Crystal	Space group	Method	Shear elastic modulus [GPa]
KTl2UCl6	C2/m	ML-r2SCAN+rVV10	6.0
tetragonal SrAg2S2	No. 141	ML-r2SCAN meta-GGA	15.9